These calculated values have been blurred a little, so none is exact

approximate HSE06 predicts that the (N_i + N_i) complex in wurtzite aluminium nitride has a binding energy (positive if they attract) (N_i(0) + N_i(+1) → N_i–N_i(+1)) of 2.08 eV.